Estimated by a model fitted to DFT

Q: What does ML-r2SCAN+rVV10 give for the cubic LaNi<sub>2</sub>(100)/trigonal CaSb<sub>2</sub>O<sub>6</sub>(10-12) interface (remark: this method failed a lab check: work of separation)?
A: The separation work is 3.86 J m⁻².

Task: estimate the ML-r2SCAN+rVV10 result for the cubic NbN(100)/trigonal BaMg<sub>2</sub>Sb<sub>2</sub>(10-11) interface (remark: this method failed a lab check: work of separation).
Answer: separation work 0.91 J m⁻²

Q: What does ML-r2SCAN+rVV10 give for the tetragonal ZrSiSe(001)/cubic Laves phase MgCu<sub>2</sub>(100) interface?
A: The separation work is 1.2 J m⁻².

Q: What does ML-r2SCAN+rVV10 give for the body-centered cubic V(110)/trigonal IrGe<sub>4</sub>(0001) interface?
A: The separation work is 3.96 J m⁻².

Task: estimate the ML-r2SCAN+rVV10 result for Im-3m Ra(100) on P6/mmm MgB2(0001).
Answer: separation work 2.29 J m⁻²

Task: estimate the ML-r2SCAN+rVV10 result for the orthorhombic Cr<sub>3</sub>C<sub>2</sub>(001)/orthorhombic AlInN<sub>2</sub>(110) [wurtzite (10-10)] interface (remark: this method failed a lab check: work of separation).
Answer: separation work 3 J m⁻²

Task: estimate the ML-r2SCAN+rVV10 result for the body-centered cubic Li(111)/antifluorite Rh<sub>2</sub>P(111) interface.
Answer: separation work 2.39 J m⁻²

Q: What does ML-r2SCAN+rVV10 give for the monoclinic TaTe<sub>2</sub>(20-1)/hexagonal Ti<sub>2</sub>GaC(0001) interface?
A: The separation work is 2.29 J m⁻².

Task: estimate the ML-r2SCAN+rVV10 result for the cubic NiAl(110)/cubic Nb<sub>3</sub>Ge(110) interface.
Answer: separation work 3.89 J m⁻²

Task: estimate the ML-r2SCAN+rVV10 result for the orthorhombic PtSi(101)/rhombohedral InSe(0001) interface (remark: this method failed a lab check: work of separation).
Answer: separation work 0.49 J m⁻²

Task: estimate the ML-r2SCAN+rVV10 result for the antifluorite Rh<sub>2</sub>P(100)/orthorhombic perovskite NaMgF<sub>3</sub>(101) interface (remark: this method failed a lab check: work of separation).
Answer: separation work 0.92 J m⁻²

Q: What does ML-r2SCAN+rVV10 give for a film of LiCoO2(10-14) [R-3m] on Sr3Sn2O7(100) [Cmcm]?
A: The separation work is 0.96 J m⁻².

Q: What does ML-r2SCAN+rVV10 give for Pm-3m YPd3(111) on Immm V3B4(001)?
A: The separation work is 3.43 J m⁻².

Q: What does ML-r2SCAN+rVV10 give for the cubic LaNi<sub>2</sub>(111)/cubic Pd<sub>13</sub>Te<sub>3</sub>(111) interface?
A: The separation work is 3.38 J m⁻².

Q: What does ML-r2SCAN+rVV10 give for the cubic LaCd(110)/NaCl-type NdS(100) interface?
A: The separation work is 1.13 J m⁻².

Task: estimate the ML-r2SCAN+rVV10 result for Ni(001) on Ta<sub>2</sub>C(0001) (remark: this method has passed no lab check, and failed one on pairs that react).
Answer: ideal work of separation (W<sub>sep</sub>) 5.67 J m⁻²

Task: estimate the ML-r2SCAN+rVV10 result for Pb(001) on ZrC(001) (rock salt structure) (remark: this method has passed no lab check, and failed one on pairs that react).
Answer: ideal work of separation (W<sub>sep</sub>) 1.02 J m⁻²

Q: What does ML-r2SCAN+rVV10 give for the CsCl-type TbMg(100)/hexagonal MnAs(10-10) interface?
A: The separation work is 2.62 J m⁻².

Q: What does ML-r2SCAN+rVV10 give for the hexagonal Re(0001)/tetragonal Ca<sub>4</sub>Sb<sub>2</sub>O(001) interface (remark: this method failed a lab check: work of separation)?
A: The separation work is 1.7 J m⁻².

Q: What does ML-r2SCAN+rVV10 give for Rh(111) on TaSi2(10−11) (C40 structure) (remark: this method has passed no lab check, and failed one on pairs that react)?
A: The ideal work of separation (W<sub>sep</sub>) is 4.75 J m⁻².

Q: What does ML-r2SCAN+rVV10 give for the tetragonal NbRu(111)/α-Ga(001) interface?
A: The separation work is 3.95 J m⁻².

Q: What does ML-r2SCAN+rVV10 give for P63/mmc MnBi(10-10) on I4/mmm TaNi2(112)?
A: The separation work is 2.5 J m⁻².

Task: estimate the ML-r2SCAN+rVV10 result for the cubic FeNi<sub>3</sub>(110)/chalcopyrite AgAlTe<sub>2</sub>(110) interface (remark: this method failed a lab check: work of separation).
Answer: separation work 2.15 J m⁻²

Q: What does ML-r2SCAN+rVV10 give for the face-centered cubic Ac(110)/cubic Si(111) interface (remark: this method failed a lab check: work of separation)?
A: The separation work is 2.49 J m⁻².

Q: What does ML-r2SCAN+rVV10 give for Fd-3m C(110) on Fm-3m LiI(110)?
A: The separation work is 0.48 J m⁻².

Task: estimate the ML-r2SCAN+rVV10 result for the tetragonal TiSb<sub>2</sub>(101)/tetragonal Cs<sub>2</sub>HgO<sub>2</sub>(001) interface (remark: this method failed a lab check: work of separation).
Answer: separation work 0.34 J m⁻²

Q: What does ML-r2SCAN+rVV10 give for the cubic ZrOS(110)/orthorhombic SrZrO<sub>3</sub>(001) interface?
A: The separation work is 1.89 J m⁻².

Q: What does ML-r2SCAN+rVV10 give for P4/mbm Hf3Si2(110) on Fm-3m Rh(111)?
A: The separation work is 5.45 J m⁻².

Q: What does ML-r2SCAN+rVV10 give for P6422 TaSi2(10-11) on P42/mnm NiF2(100) (remark: this method failed a lab check: work of separation)?
A: The separation work is 0.91 J m⁻².

Q: What does ML-r2SCAN+rVV10 give for the cubic NiMnSb(110)/monoclinic As<sub>2</sub>S<sub>3</sub>(010) interface (remark: this method failed a lab check: work of separation)?
A: The separation work is 1.27 J m⁻².

Task: estimate the ML-r2SCAN+rVV10 result for the cubic ZrRu(110)/cubic Rb<sub>3</sub>AuO(110) interface (remark: this method failed a lab check: work of separation).
Answer: separation work 1.83 J m⁻²

Task: estimate the ML-r2SCAN+rVV10 result for R-3m CuRhO2(10-11) on Fm-3m Ar(111).
Answer: separation work 0.27 J m⁻²